Machine-learning estimates, not calculations

| Compound | System | Functional | Binding energy (positive if they attract) (Ag_Zr(-3) + Sc_Zr(-1) → Ag_Zr–Sc_Zr(-4)) [eV] |
|---|---|---|---|
| m-zirconia | (Ag_Zr + Sc_Zr) complex | surrogate hybrid DFT (HSE06) | -0.41 |